All results below come from a machine-learned surrogate that estimates what the named method would give; none is a calculation or measurement. Some random noise has been added.

The ML-predicted r2SCAN result for the bulk-to-interface segregation energy of an extra N atom between lattice sites placed at the NiGe (MnP type)-on-Si(110) interface (remark: an idealized interface) is -1.6 eV.
If ML-predicted r2SCAN+rVV10 is used for a film of Pt(001) on scheelite-type SrMoO4(112) with F impurities at 1.2e15 cm⁻² at the interface (remark: this method failed a lab check: a work of adhesion's change between two substrates), the resulting relaxed work of adhesion is 1.2 J/m².
Q: What is the ML-predicted HSE06 binding energy (energy released when two neutral defects form a neutral pair) for vanadium occupying one Ge site and the Al_i defect on neighbouring sites in SiGe, ordered as zinc blende (the real alloy is random)? A: 2.0 eV.
Note on a vacancy with one Sb and one Se on neighbouring lattice sites in Ge: full dissociation energy (cost of separating the cluster into a vacancy and individual dopants, all neutral) with ML-predicted HSE06 is about 3.8 eV.
Note on a pair of adjacent defects in SiGe comprising the S-on-Ge substitution and an interstitial Au atom (remark: all defects neutral): binding energy with ML-predicted HSE06 is 1.78 eV.
